interface of Zn₀.₃₇₅Mg₀.₆₂₅S₀.₅Te₀.₅ with ZnTe (substrate: InAs₀.₈₁₂₅Sb₀.₁₈₇₅(001)) / ML-HSE06+SOC (remark: this method failed a lab check) / electron barrier from the first layer into the second 0.24 eV
GaAs/AlAs0.1875Sb0.8125 on In0.375Al0.625As(001) / ML-HSE06+SOC (remark: this method failed a lab check) / electron barrier from the first layer into the second 0.48 eV
interface of InₓGa₁₋ₓAs (x = 0.1875) with InₓAl₁₋ₓAs (x = 0.0625) (substrate: Al₀.₆₈₇₅Ga₀.₃₁₂₅P(001)) / ML-HSE06+SOC (remark: this method failed a lab check) / electron barrier from the first layer into the second -0.16 eV
interface of GaAs₁₋ₓSbₓ (x = 0.6875) with AlAs₀.₃₁₂₅P₀.₁₈₇₅Sb₀.₅ (substrate: InP(001)) / ML-HSE06+SOC (remark: this method failed a lab check) / electron barrier from the first layer into the second 0.14 eV
interface of GaAs with Zn₀.₁₈₇₅Mg₀.₈₁₂₅S₀.₆₂₅Te₀.₃₇₅ (substrate: InP(001)) / ML-HSE06+SOC (remark: this method failed a lab check) / electron barrier from the first layer into the second 0.86 eV
interface of In₀.₆₂₅Al₀.₃₇₅As₀.₆₂₅Sb₀.₃₇₅ with In₀.₀₆₂₅Al₀.₅Ga₀.₄₃₇₅As (substrate: AlAs(001)) / ML-HSE06+SOC (remark: this method failed a lab check) / electron barrier from the first layer into the second 0.41 eV
interface of ZnₓCd₁₋ₓSe (x = 0.5625) with InₓGa₁₋ₓAs (x = 0.5) (substrate: InP(001)) / ML-HSE06+SOC (remark: this method failed a lab check) / electron barrier from the first layer into the second -0.28 eV
interface of Ge with AlₓGa₁₋ₓAs (x = 0.4375) (substrate: AlAs₀.₉₃₇₅Sb₀.₀₆₂₅(001)) / ML-HSE06+SOC (remark: this method failed a lab check) / electron barrier from the first layer into the second 0.33 eV